Machine-learning estimates, not calculations

α-quartz SiO2, Sb_Si-V_Si complex
functional: estimated HSE06
binding energy when E_F lies at mid-gap: 3.25 eV

alpha-Ge, Te_Ge-H_i complex
functional: surrogate HSE06
binding energy (Fermi level at the valence band's top): 0.41 eV

3C-SiC, 1NN complex of Ge at a site normally held by Si with an interstitial Li atom
functional: surrogate HSE06
charge-conserving binding energy for Ge_Si(0) + Li_i(+1) → Ge_Si–Li_i(+1): 0.07 eV

monoclinic HfO2, Sc_Hf-Si_Hf complex
functional: ML-predicted HSE06
reaction energy gain for Sc_Hf(0) + Si_Hf(+1) → Sc_Hf–Si_Hf(+1): 0.48 eV

zinc-blende ZnS, Ga-on-Zn substitution next to the In_Zn substitutional defect
functional: ML-estimated HSE06
binding energy, neutral complex from neutral partners: 0.77 eV

wurtzite AlN, As_N-Mn_Al complex
functional: ML-predicted HSE06
defect-pair binding energy for As_N(+1) + Mn_Al(+1) → As_N–Mn_Al(+2): 1.31 eV

theta-Al2O3, first-neighbour pair formed by N occupying one O site and one Ge atom in place of a host Al atom
functional: surrogate HSE06
binding energy associated with Ge_Al(-1) + N_O(-1) → Ge_Al–N_O(-2): -0.32 eV

monoclinic ZrO2 (space group P21/c), W occupying one Zr site directly beside substitutional Hf on the Zr site
functional: ML-estimated HSE06
binding energy (positive if they attract) (Hf_Zr(0) + W_Zr(-1) → Hf_Zr–W_Zr(-1)): -0.02 eV

wurtzite GaN, Ga interstitial in the first coordination shell of interstitial Ga
functional: ML-estimated HSE06
binding energy with pair and constituents neutral: 1.37 eV

β-Si3N4, complex of one Ag atom in place of a host Si atom and a vacancy left by a missing N atom at nearest-neighbour separation
functional: ML-predicted HSE06
binding energy of the neutral pair: 5.63 eV